ScN in Fm3̄m, migration of the nitrogen vacancy, path: the easiest by ML-r2SCAN on a learned potential's paths -> E_mig 3.47 eV
K₅CrCl₈ in Cmmm by ML-r2SCAN+U+rVV10 -> bulk modulus B 18.9 GPa
HoMnPS in P3̄m1 by ML-r2SCAN+rVV10 -> α_V/3 at room temperature 8.5 ppm/K
S₁₄H₁₄Br₂N₄Ti in P2/c by ML-r2SCAN+rVV10 -> hole effective mass m_p* 5.0 m_e